Output of a DFT surrogate for possibly hypothetical materials (not first-principles results):

With ML-hybrid DFT (HSE06), we obtain for BaLaLiTe3 in P21/m a predicted VBM–CBM gap of 1.7 eV.
Calculations on Al1 Be1 P1 Te1 in #160 with ML-DFT (r2SCAN) yield a static k value of 9.
Calculations on Ba5 Co12 Hf6 P9 Sb1 in #189 with ML-DFT (r2SCAN) yield a ħω_p of 1.7 eV.
Calculations on Bi1 Ga1 Ge4 in #156 with ML-hybrid DFT (HSE06) yield a predicted VBM–CBM gap of 0.0 eV.
With ML-hybrid DFT (HSE06), we obtain for O9 Ra3 Sc2 U1 in #164 a predicted VBM–CBM gap of 3.5 eV.
Calculations on the junction between Zn0.375Cd0.3125Mg0.3125Se and Cd0.5Zn0.5Se, pseudomorphic on InP(001) with ML-HSE06+SOC (remark: this method failed a lab check) yield a valence band lineup (Zn0.375Cd0.3125Mg0.3125Se measured from Zn0.5Cd0.5Se) of -0.2 eV.
With ML-DFT (r2SCAN), we obtain for dilute-limit Sn incorporation in Al in #194 an E_sol relative to the pure solute element of 1.1 eV.
With ML-DFT (r2SCAN), we obtain for amorphous Fe53B41Hf6 (remark: a learned potential made the glass) an energy of formation of -0.1 eV/atom.
Calculations on monolayer GeSe on Bi(0001) with ML-r2SCAN+rVV10 yield an ideal work of separation (unrelaxed) of 0.4 J m⁻².
With ML-r2SCAN+rVV10 with HSE06 band edges, we obtain for the R-3 MgTiO3(0001)/C2/m Ga2O3(100) heterojunction a valence band lineup (MgTiO3 measured from Ga2O3) of 0.3 eV.
With ML-r2SCAN+rVV10, we obtain for amorphous Te46La28Zr26 oxide (remark: a learned potential made the glass) an energy of formation of -2.5 eV/atom.
With ML-HSE06+SOC, we obtain for the junction between MgSe0.5625S0.4375 and Hg0.1875Zn0.8125S0.0625Te0.9375, pseudomorphic on GaAs(001) (remark: this method failed a lab check) a conduction band lineup (Hg0.1875Zn0.8125S0.0625Te0.9375 measured from MgS0.4375Se0.5625) of -0.2 eV.
Calculations on anti-Ruddlesden-Popper Na4OI2 with ML-r2SCAN+rVV10 yield a m_h of 6 m_e.
Calculations on Rb3TcCl7 in Cm with ML-r2SCAN+rVV10 yield a conduction-band effective mass of 11 m_e.
Calculations on Ag2 As1 Bi1 Rb4 in #38 with ML-r2SCAN+rVV10 yield a m_h of 2.8 m_e.
Calculations on TcTi on amorphous Al2O3 with 7 O/nm² between them with ML-DFT (r2SCAN) (remark: a learned potential made the glass) yield a work of separation W_sep without relaxation of 2.7 J m⁻².